These notes report only estimates from a machine-learned model of what the named methods would give, not calculations or measurements. Some random noise has been added.

Surrogate HSE predicts the complex binding energy for neutral pair from neutral constituents (energy released on pairing) for interstitial N next to As at the O position (N$_\text{i}$–As$_\text{O}$) in antiferrodistortive SrTiO$_3$ to be 2.81 eV.
The surrogate HSE functional places the binding energy (positive if they attract) (between neutral defects) for the complex formed by N incorporated on the O sublattice and P incorporated on the La sublattice in hexagonal La2O3 (#164) at 4.4 eV.
The surrogate HSE functional places the binding energy of the complex (neutral defects, isolated defects minus complex) for the Mn–Zn complex (Mn$_{\mathrm{i}}$–Zn$_{\mathrm{i}}$) in monoclinic ZrO$_{2}$ at 0.5 eV.
Next is V(Ce)-Hf(i) in ceria (CeO2) (Fm-3m), where surrogate HSE puts the binding energy of the complex for neutral pair from neutral constituents (positive means attraction) at 8.9 eV.
Going by surrogate HSE, the binding energy for neutral pair from neutral constituents (positive = bound) for Mo on Ce's site next to interstitial Na in ceria (CeO2) (Fm-3m) should be 0.82 eV.
For the binding energy (positive if they attract) (between neutral defects) for a complex of an interstitial nitrogen atom and an indium-on-tungsten substitution in 2H-tungsten diselenide, the surrogate HSE value is 1.0 eV.
For 1L MoTe₂ with the Cr_Te substitutional defect sitting right next to the S_Mo substitutional defect, we find the surrogate HSE binding energy (energy released when two neutral defects form a neutral pair) to be 2.6 eV.
For the germanium–hydrogen complex (Ge(Ga)–H(i)) in zinc blende gallium antimonide (F-43m), surrogate HSE gives the binding energy of the complex for neutral defects (isolated defects minus complex) as 0.5 eV.
Checked the surrogate HSE E_b (positive = bound) for neutral defects for Sc on Ga's site next to interstitial Pt in zinc-blende GaSb (F-43m) and got about 1.97 eV.
Turning to a Bi–C defect pair (Bi(Zr)–C(Zr)) in HfO4Zr (Pc, chemically ordered alloy), the surrogate HSE E_bind for neutral pair from neutral constituents (positive means attraction) amounts to about 1.0 eV.
For a system consisting of Ta on Zr's site next to interstitial S in monoclinic ZrO2 (P21/c), the surrogate HSE Eb (neutral pair from neutral constituents, positive if bound) is about 3.5 eV.
[surrogate HSE] The association energy for neutral pair from neutral constituents (energy cost of separating the pair) for F on As's site next to Nb on Al's site in zinc-blende AlAs (F-43m) is 0.51 eV.
